Ag1 La1 Te2 (P2/m) by ML-r2SCAN with spin–orbit coupling -> valence-band spin-splitting strength α<sub>v</sub> 0.000 eV Å
Mg1 Ni2 O15 Ti6 (I222) by ML-r2SCAN shifted to the HSE06 gap -> constringence 22
titanium(10-11) deposited on tantalum diarsenide (10-1), coincidence cell 4 by ML-r2SCAN+rVV10 -> ΔΦ (Ti relative to TaAs<sub>2</sub>) -1.0 eV
In2 W13 (C2/m) by ML-DFT (r2SCAN) -> Young modulus 287 GPa
melt-quenched amorphous Si<sub>0.54</sub>Sr<sub>0.39</sub>B<sub>0.07</sub>O<sub>x</sub>N<sub>y</sub> (N/(N+O) = 0.2) by ML-r2SCAN+rVV10 (remark: a learned potential made the glass) -> mean nearest-neighbour bond distance 2.15 Å
CuAs<sub>2</sub>H<sub>13</sub>C<sub>16</sub>O<sub>4</sub> (P1) by ML-r2SCAN+rVV10 -> ΔE(VB1–VB2) 0.31 eV
La<sub>2</sub>GeI<sub>2</sub>(0001)/bismuth oxyselenide (103) heterojunction by ML-r2SCAN+rVV10 with HSE06 band edges -> conduction band discontinuity ΔE<sub>c</sub> (positive if higher in La<sub>2</sub>GeI<sub>2</sub>) 0.0 eV
NaTiCu4TeO10 (C2) by ML-r2SCAN+U -> separation between the lowest conduction band and the next one of the same spin 0.1 eV
Ba2Cu4Sb3As (P-4m2) by ML-DFT (r2SCAN) -> v<sub>l</sub> 3.8 km s⁻¹
La3 Np1 O7 (P-1) by ML-r2SCAN shifted to the HSE06 gap -> zero-frequency electronic refractive index 2.0
Ag2 Mg1 S1 Se3 Si1 (Cm) by ML-DD-r2SCANH with spin-orbit coupling -> smallest vertical gap relative to the band gap E<sub>g</sub>, both from DD-r2SCANH 0.03 eV
S12 Ti6 V1 (C2/m) by ML-r2SCAN+rVV10 -> bulk modulus under hydrostatic loading 54 GPa